{"compound": "Rb3Pt4Cd4", "space_group": "P4/mmm", "method": "ML-DFT-r2SCAN", "electrical resistivity at 300 K [micro-ohm cm]": 30}
{"compound": "Zr3Al3Fe6Pt8", "space_group": "P4/mmm", "method": "ML-DFT-PBEsol", "electrical resistivity at 300 K [micro-ohm cm]": 32}
{"compound": "V4N", "space_group": "R32", "method": "ML-DFT-PBEsol", "electrical resistivity at 300 K [micro-ohm cm]": 94}
{"compound": "TaPdGeO", "space_group": "P4/nmm", "method": "ML-DFT-r2SCAN", "electrical resistivity at 300 K [micro-ohm cm]": 53}